Machine-learning estimates, not calculations

Crystal; Functional; Remark; Ideal work of separation (W_sep) [J/m^2]
trigonal PtSe2(0001) on top of rhombohedral LaCuO2(01-12); ML-estimated r²SCAN+rVV10; this method failed a lab check: work of separation; 0.49
hexagonal Be(0001) on top of cubic NaF(100); ML-estimated r²SCAN+rVV10; this method failed a lab check: work of separation; 0.31
Pnma HfSi(110) on Pa-3 CoS2(100); ML-estimated r²SCAN+rVV10; -; 2.15
delafossite PtCoO2(0001) on top of tetragonal Ta5Si3(110); ML-estimated r²SCAN+rVV10; -; 7.05